Estimates for ideal, clean interfaces

P-3m1 magnesium bromide (0001) grown on Fm-3m cadmium oxide (100) by ML-predicted r2SCAN+rVV10 → work of separation W_sep 0.34 J m⁻²
P63/mmc cobalt(0001) grown on Fm-3m actinium(111) by ML-predicted r2SCAN+rVV10 → work of separation W_sep 2.99 J m⁻²
P-3m1 BaMg2Sb2(0001) grown on C2/m HgCdO2(11-1) by ML-predicted r2SCAN+rVV10 → work of separation W_sep 1.18 J m⁻²
Fd-3m iron(II,III) oxide (100) grown on P3121 barium zincate (01-12) by ML-predicted r2SCAN+rVV10 (remark: this method failed a lab check: work of separation) → work of separation W_sep 1.8 J m⁻²
I41/amd yttrium disilicide (001) grown on P63mc gallium nitride (10-10) by ML-predicted r2SCAN+rVV10 (remark: this method failed a lab check: work of separation) → work of separation W_sep 1.86 J m⁻²
potassium(110)/V-ended SrVO3(001) stack by ML-predicted r2SCAN+rVV10 (remark: this method has passed no lab check, and failed one on pairs that react) → work of separation W_sep 1.16 J m⁻²
Fm-3m Co2MnGa(110) grown on P6/mmm NbAu2(11-20) by ML-predicted r2SCAN+rVV10 → work of separation W_sep 3.99 J m⁻²
Fm-3m Pd(111) on Pnma ZrGe(110) by ML-predicted r2SCAN+rVV10 → work of separation W_sep 3.63 J m⁻²
Pm-3m LaMg(110) grown on P-6m2 tungsten carbide (10-10) by ML-predicted r2SCAN+rVV10 → work of separation W_sep 3.58 J m⁻²
Pm-3m LaPd3(111) grown on P6/mmm iron monostannide (0001) by ML-predicted r2SCAN+rVV10 → work of separation W_sep 2.51 J m⁻²
R-3m cuprous chromite (1-102) grown on F-43m aluminum antimonide (110) by ML-predicted r2SCAN+rVV10 → work of separation W_sep 1.18 J m⁻²
Fm-3m lanthanum monosulfide (100) grown on P4/mmm NbIr(101) by ML-predicted r2SCAN+rVV10 → work of separation W_sep 2 J m⁻²
Pm-3n niobium-tin(111) grown on F-43m gallium phosphide (100) by ML-predicted r2SCAN+rVV10 (remark: this method failed a lab check: work of separation) → work of separation W_sep 3.05 J m⁻²
Pm-3m Cu3Au(110) on Pm-3m ErMg(111) by ML-predicted r2SCAN+rVV10 → work of separation W_sep 3.2 J m⁻²
I4/mcm Mo2B(211) on P63/mmc NbSe2(0001) by ML-predicted r2SCAN+rVV10 → work of separation W_sep 2 J m⁻²
Fm-3m ScSe(100) on Fm-3m GeTe(100) by ML-predicted r2SCAN+rVV10 (remark: this method failed a lab check: work of separation) → work of separation W_sep 0.79 J m⁻²